Surrogate-model predictions

Calculations on a complex of Si on the Hf site and a Mn atom at an interstitial site in ferroelectric orthorhombic HfO2 with ML-estimated HSE06 yield a binding energy, neutral complex from neutral partners of 1.2 eV.
Calculations on the Hf interstitial with charge +4 in WSe2 (P63/mmc) (bulk 2H) with ML-predicted r2SCAN yield a migration barrier of 1.6 eV.
With ML-r2SCAN, we obtain for La(i) with charge +3 in SnO (tetragonal) a diffusion barrier of 1.07 eV.
Calculations on the nearest-neighbour configuration of the Cl-on-S substitution and the Se_S substitutional defect in bulk 2H-WS2 with ML-predicted HSE06 (remark: shallow levels aren't counted) yield a transition level above valence band (+1/0) of 1.15 eV.
Calculations on a complex of a Cl_S substitution and a Cr_i interstitial in zinc-blende ZnS (F-43m) with ML-predicted HSE06 (remark: shallow levels aren't counted) yield a +3/+2 charge-state transition energy above the VBM of 0.45 eV.
Calculations on the -6 state of Be on the Zr site paired with a Zr vacancy in ZrO2 (monoclinic) with ML-predicted HSE06 yield an energy barrier for diffusion (excluding formation) of 1.89 eV.
With estimated HSE06, we obtain for a complex of Ga in place of one P atom and Mg on the In site in zinc-blende InP a E_B (neutral) of 1.21 eV.
Calculations on Al substituting for La in the first coordination shell of As substituting for La in hexagonal La2O3 with ML-HSE06 (remark: shallow levels aren't counted) yield a E(-2/-4) − E_VBM of 4.44 eV.
Calculations on the nearest-neighbour pair of substitutional In on the Ge site and N at an interstitial site in germanium with ML-estimated HSE06 (remark: shallow levels aren't counted) yield a E_C − ε(0/-1) of 0.09 eV.
With ML-HSE06, we obtain for the Mg_Hf-S_O pair in HfZrO4 (Pc) (an ordered alloy) (remark: shallow levels aren't counted) a transition level above valence band (+2/0) of 2.23 eV.
With ML-estimated HSE06, we obtain for Ni at a site normally held by Ge as a nearest neighbour of interstitial Fe in hexagonal GeO2 (remark: shallow levels aren't counted) a ε(0/-1) referenced to the valence band edge of 3.6 eV.
With ML-HSE06, we obtain for C on Sc's site next to I on O's site in C-type Sc2O3 a binding energy of the pair in charge state -4 of 3.39 eV.
With ML-estimated HSE06, we obtain for Ga on the Si sublattice paired with Pt on the Si sublattice at nearest-neighbour distance in 4H-SiC a binding energy, neutral complex from neutral partners of 0.66 eV.
Calculations on Sn interstitial, q = 0 in Si2N2O (Cmc21) (orthorhombic) with ML-HSE06 yield a kinetic barrier to long-range diffusion of 0.87 eV.
Calculations on C occupying one O site immediately neighbouring a single I atom replacing O in β-Ga2O3 with ML-predicted HSE06 yield a charge-conserving binding energy for C_O(+2) + I_O(+1) → C_O–I_O(+3) of -0.15 eV.
Calculations on a vacancy on the O sublattice adjacent to the Ca-on-Al substitution in theta-Al2O3 with ML-HSE06 yield an energy gain upon Ca_Al(-1) + v_O(+2) → Ca_Al–v_O(+1) of 2.12 eV.